Estimates for ideal, clean interfaces

| Compound | Theory | Remark | Work of separation [J/m²] |
|---|---|---|---|
| P63/mmc Er(0001) on Pm-3m LaPd3(111) | ML-estimated r2SCAN+rVV10 | - | 2.98 |
| Al(100) [Fm-3m] grown on Zr5Al3C(0001) [P63/mcm] | ML-estimated r2SCAN+rVV10 | - | 2.86 |
| Pd(001) on Si-ended RuSi(111) (caesium chloride structure) | ML-estimated r2SCAN+rVV10 | this method has passed no lab check, and failed one on pairs that react | 4.29 |
| P4/nmm ZrSiS(001) on I4/mcm Co2B(211) | ML-estimated r2SCAN+rVV10 | - | 1.64 |
| rutile-structured TiO2(110) covered by Mg(0001) | ML-estimated r2SCAN+rVV10 | this method failed a lab check: a work of adhesion's change between two substrates | 1.83 |
| Zr2InN(0001) [P63/mmc] grown on HfB2(10-11) [P6/mmm] | ML-estimated r2SCAN+rVV10 | - | 4.38 |
| P4/mmm FePt(001) on Pm-3m NdCd(100) | ML-estimated r2SCAN+rVV10 | - | 4.44 |
| ScAl3(111) [Pm-3m] grown on Pt(100) [Fm-3m] | ML-estimated r2SCAN+rVV10 | - | 5.23 |